Learned estimates of DFT results for possibly hypothetical materials (not simulated directly)

We ran ML-DFT (r2SCAN) on In2Rh4MgSc in No. 123 and found that its reflectivity at the dip is 43.8 %.
We ran ML-r2SCAN shifted to the HSE06 gap on HfKCsO3 in No. 15 and found that its birefringence Δn at 589 nm is 0.061.
When CaFeBaO3 in No. 12 is calculated with ML-DFT (r2SCAN), the Poisson's ratio σ is 0.290.
When Sn7Rh5 in No. 107 is calculated with ML-DFT (r2SCAN), the resistivity × MFP, worst axis is 42.9 ×10⁻¹⁶ Ω m².